These calculated values have been blurred a little, so none is exact

The V_Si-Al_Si associate in 4H-SiC (P6_3mc, No. 186) was studied in approximate hybrid DFT (HSE06) (remark: Al_Si–v_Si(0) can rearrange into a lower defect; Al_Si–v_Si(-1) can rearrange into a lower defect; Al_Si–v_Si can rearrange into a lower defect), where its (−/0) acceptor level above the valence band equals 0.34 eV. Within approximate hybrid DFT (HSE06), the Si_B-Be_B associate in hexagonal BN is found to have a binding energy Eb (neutral pair from neutral constituents, > 0 is attractive) of 4.17 eV. The H_i-H_i associate in ordered Hf0.5Zr0.5O2 (Pc, No. 7) (an ordered alloy) was studied in approximate hybrid DFT (HSE06), where its binding energy Eb (Fermi level at the host's own trapped hole's level, > 0 is attractive) equals -0.4 eV. Within approximate hybrid DFT (HSE06), the B_Si-B_Si associate in hafnon (HfSiO4) (remark: the host may rearrange around B_Si–B_Si(+1); a lower state of B_Si–B_Si(+1) may be missing) is found to have a (2−/+) transition level below the conduction band of 5.6 eV. Within approximate hybrid DFT (HSE06), Lu on Hf's site next to Ti on Hf's site in monoclinic HfO2 (P21/c) is found to have a binding energy Eb (n-type limit, EF = Ec, > 0 is attractive) of -0.6 eV. A vacancy of Ca next to interstitial F in CaF2 (Fm-3m) was studied in approximate hybrid DFT (HSE06), where its binding energy Eb (V_Ca′′ + F_i^× -> (V_Ca-F_i)′′, > 0 is attractive) equals 0.5 eV. Within approximate hybrid DFT (HSE06), Ni migration by the interstitial mechanism in SiGe (F-43m) (ordered zinc-blende, charge 0) is found to have a ΔEm for 3D migration of 0.43 eV. The Sb_Ge-As_Ge associate in Ge was studied in approximate hybrid DFT (HSE06), where its binding energy Eb (As_Ge^• + Sb_Ge^• -> (As_Ge-Sb_Ge)^••, > 0 is attractive) equals -0.59 eV. Within approximate hybrid DFT (HSE06), Cd on In's site next to Zn on In's site in zinc-blende InP (F-43m) is found to have a binding energy Eb (Cd_In′ + Zn_In′ -> (Cd_In-Zn_In)′′, > 0 is attractive) of 0.01 eV. Within approximate hybrid DFT (HSE06), the Ti_In-Mg_In associate in bixbyite In2O3 (Ia-3, No. 206) is found to have a (0/+) donor level above the valence band of 0.71 eV. B on Si's site next to Sn on Si's site in alpha-quartz SiO2 (P3221) was studied in approximate hybrid DFT (HSE06), where its binding energy Eb (B_Si′ + Sn_Si^× -> (B_Si-Sn_Si)′, > 0 is attractive) equals 0.58 eV. The Si_Y-F_O associate in bixbyite Y2O3 was studied in approximate hybrid DFT (HSE06), where its (−/0) acceptor level above the valence band equals 4.85 eV. Within approximate hybrid DFT (HSE06), Si diffusing interstitially in ordered zinc-blende In0.5Ga0.5As (q = +2) is found to have an energy barrier for migration within the (0 0 1) plane of 0.55 eV. The Cd_Ga-Al_Ga associate in Ga1 N1 was studied in approximate hybrid DFT (HSE06), where its (−/0) acceptor level above the valence band equals 0.43 eV. Within approximate hybrid DFT (HSE06), the Ta_Zr-Al_Zr associate in m-ZrO2 is found to have a binding energy Eb (neutral pair from neutral constituents, > 0 is attractive) of 3.5 eV. Fe migration by the interstitial mechanism in MgO (Fm-3m) (rock-salt, charge +2, unpaired electrons: 4) was studied in approximate hybrid DFT (HSE06), where its ΔEm for 3D migration equals 0.05 eV. Within approximate hybrid DFT (HSE06), the Al_Si-Al_Si associate in Si is found to have a binding energy Eb (Al_Si′ + Al_Si′ + 2 h⁺ -> (Al_Si-Al_Si)^×, > 0 is attractive) of 0.58 eV. The V_O-Zn_Sn associate in rutile SnO2 (P4_2/mnm, No. 136) was studied in approximate hybrid DFT (HSE06), where its binding energy Eb (n-type limit, EF = Ec, > 0 is attractive) equals 1.68 eV. Si diffusing interstitially in rhombohedral LiTaO3 (q = +2) was studied in approximate DFT (r2SCAN), where its ΔEm for 3D migration equals 3.07 eV. The V_Ge-As_Ge associate in rutile GeO2 was studied in approximate hybrid DFT (HSE06) (remark: As_Ge–v_Ge(+1) can rearrange into a lower defect; the host may rearrange around As_Ge–v_Ge(+1); As_Ge–v_Ge can rearrange into a lower defect; v_Ge(0) can rearrange into a lower defect; the host may rearrange around v_Ge(0); v_Ge can rearrange into a lower defect), where its binding energy Eb (p-type limit, EF = Ev, > 0 is attractive) equals 0.17 eV. C on Al's site next to Y on Al's site in α-Al2O3 (R-3c) was studied in approximate hybrid DFT (HSE06), where its (−/0) acceptor level below the conduction band equals 3.4 eV. Within approximate hybrid DFT (HSE06), F diffusing interstitially in β-Ga2O3 (q = +1) (remark: The lowest form's or the saddle's largest moves, in the smaller cell and then in HSE06, add up to over 0.8 Å, so HSE06's value is less sure; At the highest saddle the closed shell isn't the lowest electronic state) is found to have a migration energy along [0 1 0] of 1.53 eV. Within approximate DFT (r2SCAN), Cl migration by the interstitial mechanism in Si2N2O (Cmc21) (orthorhombic, charge -1) is found to have a migration energy along [0 0 1] of 0.45 eV. Within approximate hybrid DFT (HSE06), the V_O-Si_Sc associate in C-type Sc2O3 is found to have a (+/2+) double donor level above the valence band of 4.51 eV.